Crystal; Space group; Functional; ε_inf
Y3Hf(PO4)4; P1; ML-HSE06; 3.07
Mg1 Mo1 O4; P2/c; ML-r2SCAN; 4.51
Ga1 Te1; P63/mmc; ML-HSE06; 8.2
Al2 Mn1 S1 Se3; P1; ML-HSE06; 5.08